To the reader: each result here is what a machine-learned model estimates the named functional would give, not a calculation or measurement. Some random noise has been added.

Property: binding energy (positive if they attract) (between neutral defects); system: S on Ge's site next to interstitial O in zinc-blende SiGe (F-43m, an ordered alloy); ML-predicted DFT-HSE06 value: 1.9 eV.
Going by ML-predicted DFT-HSE06, the pairing energy (isolated neutral defects minus neutral pair, positive if bound) for the nearest-neighbour configuration of an extra Na atom on the monolayer and one Bi atom in place of a host Te atom in monolayer MoTe2 should be 1.5 eV.
ML-predicted DFT-HSE06 | a Nb_i-Ag_Ge pair in Ge | binding energy (neutral defects, positive means attraction) | 2.0 eV
For the nitrogen-lithium pair (N_As–Li_i) in CuAu-I ordered GaInAs2 (an ordered alloy), the complex binding energy (positive = bound) for neutral defects at the ML-predicted DFT-HSE06 level of theory is about 0.3 eV.
Our ML-predicted DFT-HSE06 estimate of the binding energy of the complex for neutral pair from neutral constituents (positive means attraction) for Cl on O's site next to P on O's site in Cu2O (Pn-3m) is 1.9 eV.
Here the interstitial-to-cluster binding energy for the complex formed when an interstitial Pd atom joins a vacancy whose nearest neighbours include four Bi in diamond-cubic Ge (Fd-3m) (remark: all defects neutral) is given by ML-predicted DFT-HSE06 as 0.6 eV.
Note that the ML-predicted DFT-r2SCAN segregation energy (final minus initial energy as the dopant leaves the semiconductor interior for the best interface site) for the Bi_Ge substitutional defect at the plane of contact between La and Ge(001) (remark: an idealized interface) is -2.27 eV.
For reference, the ML-predicted r2SCAN+rVV10 relaxed adhesion energy (work per area to split the interface, minimized over which surface keeps the impurity) for an interface holding 1.4e15 atoms/cm² of S between Pt(001) and tetragonal zirconia-type ZrO2(001) (remark: this method failed a lab check: a work of adhesion's change between two substrates) is about 0.4 J/m².
If ML-predicted DFT-HSE06 is used for a Sn substitutional paired with a Sn substitutional (Sn_Si–Sn_Si) in diamond cubic Si (Fd3̄m), the resulting binding energy (positive if they attract) (between neutral defects) is about 0.1 eV.
In this work, the pairing energy (neutral pair from neutral constituents, > 0 is attractive) for Be on Ge's site next to interstitial Cr in zinc-blende SiGe (F-43m, an ordered alloy) at the ML-predicted DFT-HSE06 level is about 1.92 eV.
ML-predicted DFT-r2SCAN puts the interfacial dopant segregation energy for one Pd atom in an interstitial position at the interface between Mo3Ga and Si(111) (remark: an idealized interface) at -2.1 eV.
The interface segregation energy (lowest-energy interface site minus semiconductor bulk site) that ML-predicted DFT-r2SCAN assigns to one S atom in an interstitial position at the junction of Mg and Si(001) (remark: an idealized interface) is about -3.5 eV.
